CsI3Mg(10-10) surface in P6_3/mmc by ML-r2SCAN+rVV10 -> E_vac − E_VBM 5.51 eV
MgHfO3 in R-3, (10-17) surface by ML-r2SCAN+rVV10 -> E_vac − E_VBM 6.83 eV
Bi2F4O(212) surface in P-1 by ML-DFT (r2SCAN) -> E_vac − E_VBM 7.25 eV
CuGaHgS3(100) surface in I-4 by ML-DFT (r2SCAN) -> E_vac − E_VBM 5.33 eV
K3O4P(210) surface in Pnma by ML-DFT (r2SCAN) -> E_vac − E_VBM 4.13 eV
BaSb2S4 in R-3m, (0001) surface by ML-DFT (r2SCAN) -> E_vac − E_VBM 6.05 eV
AsCa2O7P(010) surface in Cm by ML-r2SCAN+U -> E_vac − E_VBM 6.46 eV
AlCrO15Rh3Sb3(100) surface in C2/c by ML-DFT (r2SCAN) -> E_vac − E_VBM 5.73 eV
HNa3Te(221) surface in Pm-3m by ML-DFT (r2SCAN) -> E_vac − E_VBM 4.00 eV
Al4GeS2Si(102) surface in I-42m by ML-r2SCAN+rVV10 -> E_vac − E_VBM 5.17 eV
AlAs2Ga(120) surface in Pna2_1 by ML-r2SCAN+rVV10 -> E_vac − E_VBM 5.37 eV
BiIn3Mn2O9(210) surface in P1 by ML-r2SCAN+rVV10 -> E_vac − E_VBM 5.18 eV
F5InZn(011) surface in Imma by ML-DFT (r2SCAN) -> E_vac − E_VBM 8.84 eV
K2Se6Y2Zr(001) surface in C2/m by ML-r2SCAN+rVV10 -> E_vac − E_VBM 2.58 eV
Mo2N6PrY(101) surface in Pc by ML-DFT (r2SCAN) (remark: 4f levels left out) -> E_vac − E_VBM 5.05 eV
Fe5O8(20-1) surface in C2/m by ML-DFT (r2SCAN) -> E_vac − E_VBM 5.79 eV